Task: estimate the ML-r²SCAN+rVV10 result for single-layer α-In2Se3 (tetrahedral In down) supported on NiSi2 (110).
Answer: unrelaxed work of separation W_sep 0.3 J m⁻²

Task: estimate the ML-r²SCAN with HSE06 band edges result for substitutional niobium on the hafnium site (Nb_Hf) in Hf2N2Se [P63/mmc] (remark: further charges may be stable).
Answer: charge-state transition level (0/-1) referenced to the VBM 1.6 eV

Task: estimate the ML-r²SCAN+rVV10 result for TaSi2 (10−11) (C40 type) covered by Pd (001) (remark: this method failed a lab check).
Answer: interface separation energy 4.5 J m⁻²

Q: What does ML-r²SCAN+rVV10 give for S and As on each other's sites in Ra2Ba2CuAsS3 [P63/mmc] (charge: 0)?
A: The site-exchange energy for two neighboring atoms is 1.2 eV.

Q: What does ML-r²SCAN+rVV10 give for the (102) face of ordered Ga0.75Al0.25P [I-42m]?
A: The ionisation energy is 5.7 eV.

Q: What does ML-r²SCAN give for the I impurity in Ta at T = 550 K?
A: The free energy of grain boundary segregation is -1.3 eV.

Task: estimate the ML model of a dielectric-dependent hybrid + spin-orbit coupling result for the β-Al1.5Ga0.5O3/β-Ga2O3 heterojunction, coherently strained to (001)-oriented β-Al1.25Ga0.75O3 (remark: this method failed a lab check).
Answer: valence band discontinuity ΔE_v (positive if higher in β-Al1.5Ga0.5O3) -0.3 eV

Q: What does ML-r²SCAN give for SnV on top of a-Al2O3 (remark: a learned potential made the glass; this method failed a lab check)?
A: The EWF is 4.4 eV.

Q: What does ML-HSE06 give for Nd2SrAg6 [Immm] (remark: 4f levels left out)?
A: The estimated band gap E_g is 0.0 eV.

Task: estimate the ML-r²SCAN+U+rVV10 result for MnIn2I8 [C2/c].
Answer: conduction-band effective mass 0.8 m₀

Task: estimate the ML-r²SCAN+rVV10 result for single-layer WSe2 supported on Hf (0001).
Answer: unrelaxed work of separation W_sep 1.7 J m⁻²

Q: What does ML-r²SCAN give for amorphous Mg72Si28 oxynitride with 24% N (remark: a learned potential made the glass)?
A: The formation energy E_f is -2.4 eV atom⁻¹.